Neural-network predictions for real and hypothetical materials (not calculations)

With ML-r²SCAN, we obtain for BaGe2O4 (P-1, No. 2) an energy offset between the first and second valence bands of 0.271 eV.

With ML-r²SCAN, we obtain for Li2BiSbSe4 (P2/m) an energy offset between the first and second valence bands of 0.848 eV.

With ML-r²SCAN, we obtain for NaGaGe2O6 clinopyroxene an energy offset between the first and second valence bands of 0.017 eV.

Calculations on Li10Th5Hg10S12O8 (P312, No. 149) with ML-r²SCAN yield an energy offset between the first and second valence bands of 0.238 eV.

With ML-r2SCAN+rVV10, we obtain for BeCdTe2 (Cmce) an energy offset between the first and second valence bands of 0.011 eV.

With ML-r²SCAN, we obtain for RbMgVO4 (rubidium magnesium vanadium oxide) (F-43m, No. 216) an energy offset between the first and second valence bands of 0.001 eV.

Calculations on K3CrO4Cl (P4/nmm, No. 129) with ML-r²SCAN yield an energy offset between the first and second valence bands of 0.002 eV.

Calculations on Al3Ga3Ag6Se8S4 (Amm2, No. 38) with ML-r2SCAN+rVV10 yield an energy offset between the first and second valence bands of 0.098 eV.

Calculations on Hg3HfO2F6 (R-3m, No. 166) with ML-r2SCAN+rVV10 yield an energy offset between the first and second valence bands of 0.033 eV.

Calculations on Cd3GeTe2Cl6 (P-3m1, No. 164) with ML-r2SCAN+rVV10 yield an energy offset between the first and second valence bands of 0.008 eV.

Calculations on SrPdCr2O8 (strontium palladium chromium oxide) (C2/m, No. 12) with ML-r²SCAN yield an energy offset between the first and second valence bands of 0.578 eV.

With ML-r²SCAN, we obtain for Li2PaSbO6 (R-3, No. 148) an energy offset between the first and second valence bands of 0.071 eV.

With ML-r2SCAN+rVV10, we obtain for Ba5Sb2O2 (Fddd) an energy offset between the first and second valence bands of 0.006 eV.

Calculations on CsNaAgBr3 (cesium sodium silver bromide) (P21/m, No. 11) with ML-r2SCAN+rVV10 yield an energy offset between the first and second valence bands of 0.010 eV.

Calculations on Ba4CaTe5 (barium calcium telluride) (I4/mmm, No. 139) with ML-r2SCAN+rVV10 yield an energy offset between the first and second valence bands of 0.000 eV.

Calculations on Cu2CdSnTe3Se (Cm, No. 8) with ML-r2SCAN+rVV10 yield an energy offset between the first and second valence bands of 0.001 eV.

With ML-r2SCAN+rVV10, we obtain for Sr2I3F (C2/m) an energy offset between the first and second valence bands of 0.037 eV.

With ML-r2SCAN+rVV10, we obtain for C6H10NO5P (P-1, No. 2) an energy offset between the first and second valence bands of 0.032 eV.

Calculations on C8H12B2N4O5 (P21212, No. 18) with ML-r2SCAN+rVV10 yield an energy offset between the first and second valence bands of 0.001 eV.

With ML-r2SCAN+rVV10, we obtain for C8H8NO9Os (P-1, No. 2) an energy offset between the first and second valence bands of 0.052 eV.

Calculations on Sn7PH11O5 (C2, No. 5) with ML-r2SCAN+rVV10 yield an energy offset between the first and second valence bands of 0.192 eV.

Calculations on Rb3Tl2InCl6 (C2/m) with ML-r2SCAN+rVV10 yield an energy offset between the first and second valence bands of 1.047 eV.

Calculations on AgGaSiF6 (P312, No. 149) with ML-r²SCAN yield an energy offset between the first and second valence bands of 1.061 eV.

Calculations on Sr2SbI (R-3m) with ML-r2SCAN+rVV10 yield an energy offset between the first and second valence bands of 0.002 eV.

Calculations on bismuth thiophosphate (P21/c, No. 14) with ML-r2SCAN+rVV10 yield an energy offset between the first and second valence bands of 0.000 eV.

Calculations on C7H7NO (P21/c, No. 14) with ML-r2SCAN+rVV10 yield an energy offset between the first and second valence bands of 0.001 eV.

Calculations on Rb6CaMg2Se3F27 (C2/m, No. 12) with ML-r²SCAN yield an energy offset between the first and second valence bands of 1.325 eV.

With ML-r2SCAN+rVV10, we obtain for MgZnBeS3 (magnesium zinc beryllium sulfide) (P21/c, No. 14) an energy offset between the first and second valence bands of 0.002 eV.

With ML-r2SCAN+rVV10, we obtain for C14H13AgIN5O4 (P21/m) an energy offset between the first and second valence bands of 0.009 eV.

With ML-r2SCAN+rVV10, we obtain for CaGa6Te10 (calcium gallium telluride) (C2, No. 5) an energy offset between the first and second valence bands of 0.030 eV.

Calculations on SrPbO2 (strontium lead oxide) (P21/c, No. 14) with ML-r²SCAN yield an energy offset between the first and second valence bands of 0.017 eV.

Calculations on C8H15ClN4O3 (P-1) with ML-r2SCAN+rVV10 yield an energy offset between the first and second valence bands of 0.036 eV.